Neural-network predictions for real and hypothetical materials.

monoclinic Rb$_{5}$Ge$_{3}$ (C2, No. 5), (120)-oriented surface by ML-r2SCAN -> vacuum work function 1.8 eV
film of bcc Mo(100) on hexagonal KSnAs(10$\bar{1}$0) by ML-r²SCAN+rVV10 (remark: this method failed a lab check) -> interfacial work of separation 2.0 J m⁻²